Machine-learning estimates, not calculations

Q: What does surrogate r2SCAN+rVV10 give for P42/mnm RuO2(110) on R-3m TlSbTe2(0001) (remark: this method failed a lab check: work of separation)?
A: The W_sep is 0.6 J/m².

Task: estimate the surrogate r2SCAN+rVV10 result for Ge(110) (Fd-3m) covered by Au(110) (Fm-3m) (remark: this method failed a lab check: work of separation).
Answer: W_sep 2 J/m²

Task: estimate the surrogate r2SCAN+rVV10 result for SrAgP(0001) (P6₃/mmc) covered by W(111) (Im-3m) (remark: this method failed a lab check: work of separation).
Answer: W_sep 3.4 J/m²

Q: What does surrogate r2SCAN+rVV10 give for Li(100) (Im-3m) covered by ZrTe(10-11) (P-6m2)?
A: The W_sep is 1.5 J/m².